Estimates for ideal, clean interfaces

ML-r2SCAN+rVV10 gives trigonal Ti6O (10-10) grown on trigonal Ti3O (10-10) a work of separation per unit area of 4.94 J/m2.
ML-r2SCAN+rVV10 gives P-3m1 NiTe2(0001) on P6/mmm LaCu2(0001) a work of separation per unit area of 1.76 J/m2.
ML-r2SCAN+rVV10 predicts that Fd-3m ScNi2(111) on P63/mmc Mg(0001) has a work of separation per unit area of 2.71 J/m2.
ML-r2SCAN+rVV10 predicts that P-6m2 TaN(10-10) on I41/amd YPO4(110) (remark: this method failed a lab check: work of separation) has a work of separation per unit area of 0.57 J/m2.
ML-r2SCAN+rVV10 gives cubic CoSi (100) grown on Cu3Au-type HfIr3 (110) a work of separation per unit area of 4.5 J/m2.
ML-r2SCAN+rVV10 predicts that R-3m HgIn(11-20) on C2/m AlNbO4(001) (remark: this method failed a lab check: work of separation) has a work of separation per unit area of 0.4 J/m2.
ML-r2SCAN+rVV10 gives hexagonal LiPd (0001) grown on cubic ZrO2 (110) (remark: this method failed a lab check: work of separation) a work of separation per unit area of 1.48 J/m2.
ML-r2SCAN+rVV10 predicts that trigonal Ag2F (01-11) grown on orthorhombic Ag3Sn (100) has a work of separation per unit area of 1.31 J/m2.
ML-r2SCAN+rVV10 predicts that Pm-3m PaIr3(110) on I-42d ZnSnP2(101) (remark: this method failed a lab check: work of separation) has a work of separation per unit area of 3.31 J/m2.
ML-r2SCAN+rVV10 predicts that tetragonal CuAl2 (110) grown on orthorhombic TlAgTe (001) (remark: this method failed a lab check: work of separation) has a work of separation per unit area of 1.24 J/m2.
ML-r2SCAN+rVV10 predicts that monoclinic TaAs2 (20-1) grown on hexagonal SrCuAs (10-12) (remark: this method failed a lab check: work of separation) has a work of separation per unit area of 1.54 J/m2.
ML-r2SCAN+rVV10 gives cubic HfRu (110) grown on cubic LaRh2 (110) a work of separation per unit area of 3.76 J/m2.
ML-r2SCAN+rVV10 predicts that Mo (110)/Ta-terminated TaN (0001) (tungsten carbide type) (remark: this method has passed no lab check, and failed one on pairs that react) has an interface separation energy of 6.48 J/m2.
ML-r2SCAN+rVV10 gives face-centered cubic Pd (100) grown on rhombohedral PdCoO2 (0001) a work of separation per unit area of 3.97 J/m2.
ML-r2SCAN+rVV10 gives CaCu5-type YCo5 (0001) grown on tetragonal HfSiS (001) a work of separation per unit area of 1.98 J/m2.
ML-r2SCAN+rVV10 gives P213 CoSi(100) on P4/mmm FePt(001) a work of separation per unit area of 3.97 J/m2.
ML-r2SCAN+rVV10 gives orthorhombic Pd7Se4 (010) grown on cubic Cu3Au (100) a work of separation per unit area of 2.69 J/m2.
ML-r2SCAN+rVV10 predicts that cubic BeS (110) grown on orthorhombic Pb2OClF (010) has a work of separation per unit area of 0.37 J/m2.
ML-r2SCAN+rVV10 gives Pm-3m SrMg(100) on F-43m InAs(110) (remark: this method failed a lab check: work of separation) a work of separation per unit area of 1.46 J/m2.
ML-r2SCAN+rVV10 gives AgMg (110)/Co-terminated FeSi-structured CoSi (111) (remark: this method has passed no lab check, and failed one on pairs that react) an interface separation energy of 2.27 J/m2.
ML-r2SCAN+rVV10 predicts that CrB-type NiB (010) grown on bcc Cs (110) has a work of separation per unit area of 0.93 J/m2.
ML-r2SCAN+rVV10 predicts that tetragonal FePt (101) grown on hexagonal ScB2 (0001) has a work of separation per unit area of 4.5 J/m2.
ML-r2SCAN+rVV10 predicts that Fm-3m Pb(111) on Fm-3m LaMg3(110) has a work of separation per unit area of 1.49 J/m2.
ML-r2SCAN+rVV10 gives C2/m Ga4GeO8(001) on F-43m GaSb(110) a work of separation per unit area of 0.96 J/m2.